Estimates, from a fitted model

compound | ML-estimated band gap energy [electron-volts]
Al3Ca5O9F | 6.41
Al2SeS4 | 2.60
CsNa4GeAs3 | 1.13
ZnGaO0.9S0.1N (Pca21) | 2.89
Cs2Sr3Nb4O14 | 3.42
BaGd2Se4 | 2.22
VCrS0.8Te0.2O7 (P-1) | 2.46
Ba3AsSe3.6Te0.4I | 1.93
SnLi2H10S8 | 3.13
K3Ta2PS11 | 2.27
HfS0.8O1.2 | 3.79
InZn2SbO6 | 3.27
Na0.6Cu0.4In5S8 (sodium copper indium sulfide) | 1.87
Y0.1La1.9CdS4 (yttrium lanthanum cadmium sulfide) | 2.51
KNa2I3O9 | 4.27
MgAsS3 | 2.70
Al0.7Ga0.3As0.559Sb0.441 (F-43m) | 1.46
FeTe9 (iron telluride) | 0.60
KEuTe2 (potassium europium telluride) | 1.21
Ag0.99Na0.01FeO3 (silver sodium iron oxide) | 0.61
Be0.95Co0.05O (beryllium cobalt oxide) (P63mc) | 6.02
Sr3Li0.42Ag0.58Os2Se9 | 0.55
K3PS2Se2 (I-43m) | 2.97
Li0.03Ag0.97GaSe2 (lithium silver gallium selenide) | 1.80
Cd2.7Hg0.3PS4Br | 2.77
Sm3GaS6 | 2.65
NaGe2P3 | 1.76
Mg5Cd0.95Zn0.05In6Se15 | 2.09
KTa0.8Sb0.2O3 | 3.75
Be2GdHO4 | 6.56
BiSbTi0.05Te1.95S | 0.34
Sr3Cd2As4 (strontium cadmium arsenide) | 0.70